ML-r2SCAN+rVV10 gives amorphous Ga55Zn23Sn22 oxide (remark: a learned potential made the glass) a formation energy of -1.9 eV/atom.
ML-r2SCAN+rVV10 predicts that amorphous Si62Al27Ca11 oxide (remark: a learned potential made the glass) has a formation energy of -3.1 eV/atom.
ML-r2SCAN+rVV10 predicts that amorphous Ga21Se67Te12 (remark: a learned potential made the glass) has a formation energy of -0.3 eV/atom.
ML-r2SCAN+rVV10 gives amorphous N58Y40B2 oxide (remark: a learned potential made the glass) a formation energy of -2.3 eV/atom.
ML-r2SCAN+rVV10 gives amorphous 24.2Y2O3-48.4SiO2-27.3HfO2 (mol%) (remark: a learned potential made the glass) a formation energy of -3.5 eV/atom.
ML-r2SCAN gives amorphous Ti75B25 (remark: a learned potential made the glass) a formation energy of -0.2 eV/atom.
ML-r2SCAN gives amorphous Fe70Zr15Co9B6 (remark: a learned potential made the glass) a formation energy of 0.0 eV/atom.
ML-r2SCAN gives amorphous Co56Fe21Y11B12 (remark: a learned potential made the glass) a formation energy of 0.0 eV/atom.